Machine-learning estimates for materials that may not exist

Cs<sub>12</sub>Sr<sub>2</sub>Re<sub>3</sub>RuO<sub>21</sub>(10-17) (R-3) | ML-RPBE | ΔE_Cl (RPBE): -1.09 eV
Ba<sub>2</sub>Pd<sub>2</sub>Rh intermetallic (R-3m), (0001) face | ML-r2SCAN+rVV10 | γ<sub>surf</sub>: 0.28 J/m²
RaSc<sub>2</sub>(SeO<sub>3</sub>)<sub>4</sub> (P-1), radium vacancy diffusion, ion charge: 2, path: the easiest | ML-HSE06 on a learned potential's paths | E<sub>mig</sub>: 0.96 eV
SrCa26Ag2Au15 (P4/mmm) | ML-DFT-r2SCAN | intraband plasma frequency: 3.01 eV
ordered K<sub>0.5</sub>Na<sub>0.5</sub>LaSi<sub>0.5</sub>Ge<sub>0.5</sub>O<sub>4</sub> (P-1) | ML-DFT-HSE06 | predicted electronic band gap: 6.01 eV
LaScO3 (C2/c) | ML-r2SCAN+U and HSE06 | high-frequency relative permittivity: 4.17
amorphous Te-Zn-Sb (23 at.% Zn and 13 at.% Sb, balance Te) | ML-DFT-r2SCAN (remark: a learned potential made the glass) | static dielectric constant: 27.5
amorphous HfO<sub>2</sub>–NbIr interface | ML-DFT-r2SCAN (remark: a learned potential made the glass; this method failed a lab check) | effective work function of the metal on the dielectric: 3.98 eV
Cu2MgSiTe4 (I-42m, tetragonal), Cu and Mg on each other's sites, charge: 0 | ML-r2SCAN+rVV10 | swap energy ΔE<sub>swap</sub> for two nearby atoms: 0.18 eV
Ti<sub>8</sub>Nb<sub>3</sub>Ge<sub>15</sub>N<sub>10</sub>Cl<sub>18</sub> (Pmm2) | ML-DFT-r2SCAN | predicted electronic band gap: 0.00 eV
Mg<sub>3</sub>Te<sub>2</sub>WO<sub>12</sub> (C2/m) | ML-DD-r2SCANH | predicted electronic band gap: 5.10 eV
BaCu<sub>2</sub>Au<sub>3</sub> intermetallic (P6/mmm) | ML-DFT-r2SCAN | electrical resistivity at 300 K: 19.2 μΩ cm